Properties predicted by machine learning for possibly hypothetical materials (not simulated directly):

ML-r²SCAN run on tetragonal Ti₃Ni₄P₂Sb₂ (I4̄2m), T = 300 K finished: median speed (heat carriers) = 3.2 km/s
ML-r²SCAN run on tetragonal CeGe₂H₇ (P4₁2₁2), T = 300 K finished: median speed (heat carriers) = 2.0 km/s
ML-r2SCAN+U run on HoAg3Fe4O12 (P-4m2), at 300 K finished: median speed (heat carriers) = 2.9 km/s
ML-r²SCAN run on orthorhombic ScBSe₃ (Pna2₁), T = 300 K finished: median speed (heat carriers) = 2.0 km/s
ML-r²SCAN run on BaWGeO6 (Immm), at 300 K finished: median speed (heat carriers) = 2.6 km/s
ML-r2SCAN+U run on orthorhombic MgW₂O₅ (Cmcm), T = 300 K finished: median speed (heat carriers) = 2.8 km/s
ML-r²SCAN run on rhombohedral BaY₄Si₃O₁₃ (R32), T = 300 K finished: median speed (heat carriers) = 2.5 km/s
ML-r²SCAN run on orthorhombic YBiTe₃ (Pnma), T = 300 K finished: median speed (heat carriers) = 1.2 km/s
ML-r²SCAN run on monoclinic BaPd₂S₄ (P2₁/m), T = 300 K finished: median speed (heat carriers) = 2.0 km/s
ML-r2SCAN+U run on monoclinic NiTi(PO₄)₂ (P2₁/m), T = 300 K finished: median speed (heat carriers) = 3.5 km/s
ML-r²SCAN run on hexagonal Rb₂ReH₉ (P6̄2m), T = 300 K finished: median speed (heat carriers) = 1.5 km/s
ML-r²SCAN run on NdSeF (P4/nmm), at 300 K finished: median speed (heat carriers) = 2.4 km/s